# Output of a DFT surrogate for possibly hypothetical materials (not simulated directly)

amorphous Sr<sub>0.48</sub>Si<sub>0.4</sub>Sc<sub>0.12</sub>O<sub>1.46</sub> by an ML model of a learned potential -> density 3.7 g/cm³